LaZn9Ga3 (C2/m) / ML-DFT-r2SCAN / Drude plasma frequency: 5.36 eV
orthorhombic Y6GeTe4As (Imm2) / ML-DFT-r2SCAN / Drude plasma frequency: 3.51 eV
tetragonal CdPdZr4 (P4/mmm) / ML-DFT-r2SCAN / Drude plasma frequency: 3.59 eV
hexagonal ordered Hf0.5Zr0.5AsIr (P-62m) / ML-DFT-r2SCAN / Drude plasma frequency: 2.94 eV
monoclinic Ga2Pt4Ag3 (C2/m) / ML-DFT-r2SCAN / Drude plasma frequency: 5.96 eV
orthorhombic Co2Cr6Zn2Mg (Immm) / ML-DFT-r2SCAN / Drude plasma frequency: 1.93 eV
VW4Cr5 (P4/mmm) / ML-DFT-r2SCAN / Drude plasma frequency: 5.03 eV
Mn3Fe2Co3Si4Sn4 (Cm) / ML-DFT-r2SCAN / Drude plasma frequency: 2.19 eV
tetragonal CuNd2Ge2 (P4/mbm) / ML-DFT-r2SCAN / Drude plasma frequency: 2.86 eV
cubic MgBa4 (Pm-3m) / ML-DFT-r2SCAN / Drude plasma frequency: 1.92 eV
rhombohedral IrNb4Mn3Ta2Zr (R-3m) / ML-DFT-r2SCAN / Drude plasma frequency: 2.50 eV
HfNbCN (R3m) / ML-DFT-r2SCAN / Drude plasma frequency: 6.26 eV
rhombohedral GaOsReGe2 (R3) / ML-r2SCAN+rVV10 / Drude plasma frequency: 1.76 eV
Ca3Al2Pm2 (Immm) / ML-DFT-r2SCAN / Drude plasma frequency: 2.15 eV
Sc6Ga3Co6Ni10Ir6 (Cmce) / ML-DFT-r2SCAN / Drude plasma frequency: 2.38 eV
hexagonal RuN (P-6m2) / ML-DFT-r2SCAN / unscreened plasma frequency ω_p from the r²SCAN functional: 5.86 eV